Rough figures, taken from calculations and perturbed at random

## h-BN, Al on B's site next to Si on B's site
approximate HSE06 results
binding energy (positive if they attract) (Al_B(0) + Si_B(-1) → Al_B–Si_B(-1)): 1.1 eV

## bixbyite Y2O3, Ca substituting for Y in the first coordination shell of the Ca_Y substitutional defect
approximate HSE06 results
fixed-charge binding energy for Ca_Y(-1) + Ca_Y(-1) → Ca_Y–Ca_Y(-2): -0.58 eV

## quartz (SiO2) (space group P3221), C on O's site next to C on Si's site
approximate HSE06 results
remark: C_O–C_Si(+4) may not be converged; the host may rearrange around C_O–C_Si(+4)
transition level for +4/+2 relative to the VBM: 0.18 eV

## hexagonal La2O3, F in place of one O atom paired with substitutional N on the O sublattice
approximate HSE06 results
ε(0/-2) above the valence band maximum: 5.18 eV

## rhombohedral LaAlO3, nearest-neighbour configuration of N substituting for O and a single Al vacancy
approximate HSE06 results
reaction energy gain for N_O(-1) + v_Al(-3) → N_O–v_Al(-4): -0.59 eV

## bixbyite In2O3, single Ti atom replacing In immediately neighbouring Si on the In sublattice
approximate HSE06 results
(+3/+2) level measured from the valence band maximum: -0.09 eV

## monoclinic ZrO2, 1NN complex of Hf occupying one Zr site with Mg occupying one Zr site
approximate HSE06 results
remark: the host may rearrange around Hf_Zr–Mg_Zr(+1); the host may rearrange around Mg_Zr(+1)
binding energy of the +1 complex: -0.09 eV

## zinc-blende GaP, Te atom occupying a P site next to a H_i interstitial
approximate HSE06 results
stabilization energy of the pair in Te_P(+1) + H_i(-1) → Te_P–H_i(0): 0.79 eV

## Si (space group Fd-3m), Ga migration by the vacancy mechanism, diamond-cubic, on Si's site, paired with a vacancy of Si, charge 0, unpaired electrons: 1
approximate r2SCAN results
migration barrier (in all three dimensions): 1.42 eV

## α-Al2O3, first-neighbour pair formed by substitutional C on the Al site and the Y_Al substitutional defect
approximate HSE06 results
remark: C_Al–Y_Al(-3) can rearrange into a lower defect; C_Al–Y_Al(-3) is lower with its parts further apart; C_Al–Y_Al(-3) has rearranged away from the named sites; the host may rearrange around C_Al(-3)
complex binding energy, C_Al(-3) + Y_Al(0) → C_Al–Y_Al(-3): 0.46 eV

## polar orthorhombic HfO2 (space group Pca21), single C atom replacing O and a single N atom replacing O side by side
approximate HSE06 results
remark: C_O–N_O(+5) may not be converged
thermodynamic +5/+3 level above the valence band: 1.69 eV

## diamond-cubic Ge, B replacing a Ge atom paired with interstitial F
approximate HSE06 results
binding energy (positive if they attract) (Fermi level at the conduction band's bottom): -0.32 eV

## wurtzite AlN (space group P63mc), Mg_Al-Zr_Al pair
approximate HSE06 results
charge transition level (0/-1) below the conduction band minimum: 0.68 eV

## β-Ga2O3, complex of a single Hf atom replacing Ga and the Be-on-Ga substitution at nearest-neighbour separation
approximate HSE06 results
Fermi-level-dependent binding energy at mid-gap: 0.58 eV

## WSe2 (space group P63/mmc), S_Se–V_Se complex with charge 0, bulk 2H
approximate HSE06 results
migration enthalpy (within the (0 0 1) plane): 2.91 eV

## zircon-type HfSiO4, first-neighbour pair formed by the B_Si substitutional defect and H at an interstitial site
approximate HSE06 results
fixed-charge binding energy (q = -2): -1.07 eV

## 4H-SiC (space group P63mc), Al on Si's site next to Mg on Si's site
approximate HSE06 results
complex binding energy for total charge -1: 0.21 eV

## Hf0.5Zr0.5O2 in hafnia's polar orthorhombic form, with Hf and Zr in alternate (001) planes, 1NN complex of the Ga_Hf substitutional defect with the Al-on-Hf substitution
approximate HSE06 results
remark: the host may rearrange around Al_Hf–Ga_Hf(0)
binding energy (positive if they attract) (between neutral defects): 1.8 eV

## bixbyite Sc2O3, magnesium atom occupying a scandium site next to a vacant scandium site
approximate HSE06 results
remark: Mg_Sc–v_Sc(-4) may not be converged
binding energy (Fermi level at the conduction band's bottom): -0.89 eV

## α-SnO (space group P4/nmm), nearest-neighbor pair of F on the O site and a F_O substitution
approximate HSE06 results
binding energy with pair and constituents neutral: -0.08 eV

## B4 ZnO, Ag in place of one Zn atom next to a missing Zn atom
approximate HSE06 results
fixed-charge binding energy for Ag_Zn(0) + v_Zn(0) → Ag_Zn–v_Zn(0): 0.39 eV

## quartz-type GeO2, Mg in place of one Ge atom
approximate HSE06 results
remark: the host may rearrange around Mg_Ge(+1); the host may rearrange around Mg_Ge(+2)
transition level below conduction band (+2/+1): 4.84 eV

## InGaZnO4 (space group P2/m), interstitial Ag atoms [+2], ordered crystalline, unpaired electrons: 1
approximate r2SCAN results
remark: In r2SCAN a form with the displaced host atom further from the guest, or the host further rearranged, lies up to 0.2 eV below the lowest compact form
kinetic barrier to long-range diffusion (along [0 1 0]): 0.72 eV

## Mo (space group Im-3m), Sn hopping via vacancies, bcc, on Mo's site, paired with a vacancy of Mo
approximate r2SCAN results
energy barrier for diffusion (excluding formation) (in all three dimensions): 2.26 eV